At the ML-r²SCAN level, RuScSeZr (#164) shows a predicted band gap of 0.00 eV. According to ML-r²SCAN, the V₃Pd/diamond(110) contact has an interfacial energy σ of 2.91 J/m^2. According to ML-r2SCAN+rVV10, amorphous Zr95Al5 oxide (remark: a learned potential made the glass) has an E of 141 GPa. At the ML-r²SCAN level, CoO₆S₃Sm₃W (#176) shows an effective hole mass of 2.52 m_0. At the ML-r2SCAN+rVV10 level, SnTe₃(221) surface (#131) shows a work function φ of 4.66 eV. At the ML-r²SCAN level, Au₂CuS₅Sb₂Sr (#2) shows an effective hole mass of 1.45 m_0. According to ML-r2SCAN+rVV10, As₂K₄O₆SSe₃V₂ (#53) has a bulk elastic modulus of 24.1 GPa. According to ML-r2SCAN+U, MnO₄Rh (#65) has a plasma energy of 1.75 eV. According to ML-r2SCAN+rVV10, Ag₈BaS₅(101̄) surface (#11) has a surface energy γ of 0.58 J/m^2. According to ML-r²SCAN, W-Nb-Ta metallic glass (37 at.% Nb and 16 at.% Ta, balance W) (remark: a learned potential made the glass) has a formation energy of 0.29 eV atom⁻¹. At the ML-r2SCAN+rVV10 level, P-3m1 SnS2(0001) on Pnnm In4Se3(100), fit 2 (remark: this method failed a lab check) shows a work of separation W_sep of 0.24 J/m^2. At the ML-r2SCAN with HSE06 band edges level, Cr_Mn in MnNiS₂ (#122) (remark: further charges may be stable) shows an ε(0/+) − Ev of 0.83 eV.